## La<sub>2</sub>Rh<sub>4</sub>ZnSb<sub>3</sub> (space group P-4m2)
ML-r2SCAN results
second-order elastic constant C<sub>11</sub>: 175 GPa